Estimates for ideal, clean interfaces

ML-predicted r2SCAN+rVV10 run on matlockite-type BaHCl (101) on chalcopyrite MgGeAs2 (001) finished: work per unit area to separate the interface into two free surfaces = 0.7 J/m^2
ML-predicted r2SCAN+rVV10 run on Pm-3m Mg3NF3(100) on F-43m TaRuSb(100) finished: work per unit area to separate the interface into two free surfaces = 1.5 J/m^2
ML-predicted r2SCAN+rVV10 run on CsCl-type TiRe (110) on tetragonal ZrH2 (101) finished: work per unit area to separate the interface into two free surfaces = 3.42 J/m^2
ML-predicted r2SCAN+rVV10 run on cubic KBr (100) on trigonal CaSb2O6 (10-12) finished: work per unit area to separate the interface into two free surfaces = 0.42 J/m^2
ML-predicted r2SCAN+rVV10 run on cubic MgPd (110) on rhombohedral Ca2AsI (0001) (remark: this method failed a lab check: work of separation) finished: work per unit area to separate the interface into two free surfaces = 0.33 J/m^2
ML-predicted r2SCAN+rVV10 run on hexagonal Mg (10-10) on monoclinic Co2Al9 (101) finished: work per unit area to separate the interface into two free surfaces = 2.18 J/m^2
ML-predicted r2SCAN+rVV10 run on body-centered cubic V (110) on orthorhombic Y3TaO7 (110) (remark: this method failed a lab check: work of separation) finished: work per unit area to separate the interface into two free surfaces = 2.65 J/m^2
ML-predicted r2SCAN+rVV10 run on tetragonal Ba3In2O6 (001) on hexagonal perovskite Ba5Ta4O15 (0001) finished: work per unit area to separate the interface into two free surfaces = 0.81 J/m^2
ML-predicted r2SCAN+rVV10 run on Be(0001) on PtSi(111) (MnP structure) (remark: this method has passed no lab check, and failed one on pairs that react) finished: reversible work per unit area to separate the interface into two free surfaces = 2.4 J/m^2
ML-predicted r2SCAN+rVV10 run on pyrite-type PdAs2 (100) on cubic CoAl (110) finished: work per unit area to separate the interface into two free surfaces = 2.37 J/m^2
ML-predicted r2SCAN+rVV10 run on Cmcm ScGe2(021) on Cmce Ga(001) finished: work per unit area to separate the interface into two free surfaces = 1.49 J/m^2
ML-predicted r2SCAN+rVV10 run on orthorhombic RuSb2 (110) on tetragonal AlGaAs2 (100) [zincblende (110)] finished: work per unit area to separate the interface into two free surfaces = 0.86 J/m^2
ML-predicted r2SCAN+rVV10 run on Pm-3m HoRh(110) on Fm-3m Co2MnSi(110) finished: work per unit area to separate the interface into two free surfaces = 3.25 J/m^2
ML-predicted r2SCAN+rVV10 run on monoclinic MgMoO4 (110) on InSe (0001) [P63/mmc] finished: work per unit area to separate the interface into two free surfaces = 0.23 J/m^2
ML-predicted r2SCAN+rVV10 run on cubic ZrIr3 (100) on palmierite-type Ba3V2O8 (01-12) (remark: this method failed a lab check: work of separation) finished: work per unit area to separate the interface into two free surfaces = 1.09 J/m^2
ML-predicted r2SCAN+rVV10 run on α-Al (110) on tetragonal TiAlN2 (001) [rock salt (100)] finished: work per unit area to separate the interface into two free surfaces = 1.39 J/m^2